Surrogate-model predictions

ML-predicted r²SCAN+rVV10 gives Ibam Ti6Ge5(010) on P4/mmm TiAl(001) a work of separation of 4.1 J/m².
ML-predicted r²SCAN+rVV10 predicts that CaMg₂N₂ (0001) covered by CuSe₂ (010) (remark: this method failed a lab check: work of separation) has a work of separation of 0.7 J/m².
ML-predicted r²SCAN+rVV10 gives SmRh (111) covered by AlB₂ (10-11) a work of separation of 3.4 J/m².
ML-predicted r²SCAN+rVV10 predicts that Sr(001) on BaWO4(001) (scheelite structure) (remark: this method failed a lab check: a work of adhesion's change between two substrates) has a work of separation of 0.8 J/m².
ML-predicted r²SCAN+rVV10 gives BaCO₃ (001) covered by Ho (0001) (remark: this method failed a lab check: work of separation) a work of separation of 1 J/m².
ML-predicted r²SCAN+rVV10 predicts that Ag₃AsS₄ (010) covered by Rh₂P (111) (remark: this method failed a lab check: work of separation) has a work of separation of 1.4 J/m².
ML-predicted r²SCAN+rVV10 predicts that TmTl (100) covered by Sr (10-10) has a work of separation of 1.7 J/m².
ML-predicted r²SCAN+rVV10 gives NbRh₃ (110) covered by AuZn (111) a work of separation of 3.9 J/m².
ML-predicted r²SCAN+rVV10 gives Pmn21 WTe2(001) on Pm-3m NdZn(110) a work of separation of 1.2 J/m².
ML-predicted r²SCAN+rVV10 gives SiO₂ (110) (I-42d) covered by Tl (10-10) (remark: this method failed a lab check: work of separation) a work of separation of 1.1 J/m².
ML-predicted r²SCAN+rVV10 predicts that P6/mmm AlB2(0001) on Fm-3m Ca(111) has a work of separation of 2.7 J/m².
ML-predicted r²SCAN+rVV10 gives Os (10-10) covered by Pt₂Si₃ (10-10) a work of separation of 3.8 J/m².
ML-predicted r²SCAN+rVV10 gives Mo₂B (001) covered by CoGe₂ (111) a work of separation of 4 J/m².
ML-predicted r²SCAN+rVV10 predicts that TmMg (110) covered by TaIr₃ (100) has a work of separation of 4.5 J/m².
ML-predicted r²SCAN+rVV10 gives the Al (111)–SrSnO₃ (001) interface (remark: this method failed a lab check: a work of adhesion's change between two substrates) a work of separation of 2.2 J/m².
ML-predicted r²SCAN+rVV10 gives Pnnm CrB4(001) on P21/c Pd7Se2(100) a work of separation of 3.5 J/m².
ML-predicted r²SCAN+rVV10 gives Na(110) on Ta-ended TaN(10−11) (tungsten carbide structure) (remark: this method has passed no lab check, and failed one on pairs that react) a work of separation of 1.3 J/m².
ML-predicted r²SCAN+rVV10 gives I4/m Nb4N5(001) on Pnma Pt2Ge3(201) a work of separation of 1.5 J/m².
ML-predicted r²SCAN+rVV10 predicts that HfIr₃ (100) covered by HfSi (001) has a work of separation of 5.6 J/m².
ML-predicted r²SCAN+rVV10 predicts that PbF₄ (001) covered by Nb (100) (remark: this method failed a lab check: work of separation) has a work of separation of 6.7 J/m².
ML-predicted r²SCAN+rVV10 predicts that Mo₃Te₄ (10-11) covered by Hf (10-10) has a work of separation of 2.3 J/m².
ML-predicted r²SCAN+rVV10 predicts that ThRh₃ (110) covered by MoN (11-20) has a work of separation of 4 J/m².
ML-predicted r²SCAN+rVV10 predicts that Nb₂AlC (0001) covered by Pt₂Si (101) has a work of separation of 4.3 J/m².
ML-predicted r²SCAN+rVV10 predicts that monoclinic MoO₂ (010) covered by FeSn (20-21) has a work of separation of 1.3 J/m².